1. melt-quenched amorphous SiTaMgOxNy (Si:Ta:Mg = 50:36:14, O:N = 82:18): ML-r²SCAN (remark: a learned potential made the glass) energy of formation (E_form) -2.5 eV atom⁻¹
2. orthorhombic Bi2GeO5(110)/tetragonal ZnGeAs2(110): ML-r²SCAN+rVV10 with HSE06 band edges valence band offset of Bi2GeO5 with respect to ZnGeAs2 -2.7 eV